Estimates, from a fitted model

For each compound: ML-estimated band gap [eV]; ML-estimated point of fusion [K]; ML-estimated volume per atom [Å³]; ML-estimated thermal conductivity [W/m·K]
Zn₀.₆₁Mn₀.₃₉S (F4̄3m, #216), 3.39 1631 20.6 4.38
PtAs₂S₆, 1.32 845 20.6 8.9
V₃P₂O₉, 1.09 1563 11.11 4.70
AuSBr, 1.88 538 26.0 1.06
Ce4Fe(SbS5)2, 1.21 1497 23.0 0.94
SrNi5Te6O24, 3.04 1493 11.63 4.59
Al₂NiSe₄ (Fd3̄m, #227), 1.16 1375 21.5 2.75
NaAlS6F2, 2.80 583 20.3 1.57
Zn₀.₅Cd₀.₅SnSb₂, 0.23 723 32.4 2.27
BaNaNb4NO10, 2.60 1674 12.72 1.50
BaMnSeF (P4/nmm), 2.13 1514 22.2 3.14
KV₄Na₀.₂₂Ag₁₀.₇₈O₁₆, 2.11 1012 14.62 0.70
Ga₁.₈Cu₀.₂O₃ (C2/m, #12), 3.57 1840 10.54 7.8
Ca₂ZrS₄, 2.43 1734 24.2 2.27
RbGaP₂S₇ (C2, #5), 3.15 868 25.2 1.11
Sn₃As₄, 0.58 735 24.5 12.5
Rb₂HfBr₆ (Fm3̄m, #225), 3.98 1064 33.9 0.59
AlTlF6, 5.80 996 12.74 3.43
K0.1Na0.9ScSe2O6, 5.40 1104 14.62 1.90
Ba₄Se₈Bi₃Cl, 1.00 1347 31.2 0.54
Rb2AgSbBr6, 2.14 749 34.7 0.407
MgLa₂Ti₃O₁₀, 3.41 1891 11.93 1.81
GaSe₀.₂₇O₀.₇₃, 2.71 1417 17.22 7.2
Co₀.₂Ni₀.₈Cr₂O₄, 2.77 2102 10.17 6.7
Ni0.75Zn0.25F2 (P42/mnm), 6.34 1432 11.09 4.81
PrV₀.₉₆P₀.₀₄O₄, 3.34 1946 14.55 5.8
InAs₀.₂₃Sb₀.₇₇, 0.13 868 32.6 6.0
Ca₄V₂(S₂O₇)₃ (Fdd2, #43), 2.87 1039 13.13 2.13
CdBi₀.₉₂Y₀.₀₈ClO₂, 3.09 1146 18.67 1.16
CsAg₂P₀.₉₉As₀.₀₁S₄, 3.03 973 24.7 0.384
Sm₂V₂BrO₉, 3.17 1638 14.90 2.57
K₀.₀₈Na₂.₉₂EuC₃O₉, 3.39 1049 12.21 2.89